ML estimates for real and hypothetical materials (not simulated directly):

1. K2InSiSnAu2S5 (No. 7): ML-r2SCAN+rVV10 (remark: without LO-TO splitting) top zone-centre optical mode 533 1/cm
2. Na10Y6In12B3Te5 (P-1): ML-r2SCAN+rVV10 (remark: without LO-TO splitting) top zone-centre optical mode 585 1/cm
3. MgNi2In2 (No. 164): ML-r2SCAN (remark: without LO-TO splitting) top zone-centre optical mode 258 1/cm
4. aluminium arsenate (AlAsO4) (No. 60): ML-r2SCAN (remark: without LO-TO splitting) top zone-centre optical mode 864 1/cm
5. strontium metavanadate (SrV2O6) (No. 21): ML-LDA (remark: without LO-TO splitting) top zone-centre optical mode 998 1/cm
6. ZnSb2S4 (No. 12): ML-r2SCAN+rVV10 (remark: without LO-TO splitting) top zone-centre optical mode 346 1/cm
7. Li2MnRhO6 (C2): ML-r2SCAN (remark: without LO-TO splitting) top zone-centre optical mode 672 1/cm
8. Sr2InGaO5 (P21/c): ML-r2SCAN (remark: without LO-TO splitting) top zone-centre optical mode 719 1/cm
9. NaCdAlF6 (No. 182): ML-r2SCAN+rVV10 (remark: without LO-TO splitting) top zone-centre optical mode 646 1/cm
10. Tl3Te4 (No. 166): ML-r2SCAN+rVV10 (remark: without LO-TO splitting) top zone-centre optical mode 139 1/cm
11. matlockite-type barium hydride chloride: ML-r2SCAN+rVV10 (remark: without LO-TO splitting) top zone-centre optical mode 901 1/cm
12. InGaTeS2 (No. 36): ML-r2SCAN+rVV10 (remark: without LO-TO splitting) top zone-centre optical mode 351 1/cm
13. Mn2V3Sb4As6 (R-3m): ML-r2SCAN (remark: without LO-TO splitting) top zone-centre optical mode 285 1/cm
14. Rb3MgSb2F15 (No. 131): ML-r2SCAN+rVV10 (remark: without LO-TO splitting) top zone-centre optical mode 696 1/cm
15. La4Hf5Si4O22 (No. 12): ML-r2SCAN+U (remark: without LO-TO splitting) top zone-centre optical mode 1005 1/cm
16. RbVCl4 (No. 13): ML-r2SCAN+U (remark: without LO-TO splitting) top zone-centre optical mode 364 1/cm
17. CuMg(SO4)2 (P21/c): ML-r2SCAN (remark: without LO-TO splitting) top zone-centre optical mode 1257 1/cm
18. Ga3Si6Ge3As4P3 (No. 15): ML-r2SCAN+rVV10 (remark: without LO-TO splitting) top zone-centre optical mode 470 1/cm
19. CuCS2 (No. 148): ML-r2SCAN (remark: without LO-TO splitting) top zone-centre optical mode 1188 1/cm
20. Zr3NbSi2RuO7 (No. 160): ML-r2SCAN (remark: without LO-TO splitting) top zone-centre optical mode 750 1/cm
21. CdZnS2 (P-4m2): ML-r2SCAN (remark: without LO-TO splitting) top zone-centre optical mode 304 1/cm
22. Cu2ZnSiSe2S2 (Pmn21): ML-r2SCAN (remark: without LO-TO splitting) top zone-centre optical mode 482 1/cm
23. K3Cr2Cl9 (No. 194): ML-r2SCAN+U+rVV10 (remark: without LO-TO splitting) top zone-centre optical mode 384 1/cm
24. CdAs (Pbca): ML-r2SCAN (remark: without LO-TO splitting) top zone-centre optical mode 237 1/cm